YZn3 in P63/mmc | ML-r2SCAN meta-GGA | T_lum (film thickness 10 nm) 25.1 %
Nb₆Rh₅Ir intermetallic in Immm, No. 71 | ML-r2SCAN meta-GGA | T_lum (film thickness 10 nm) 11.7 %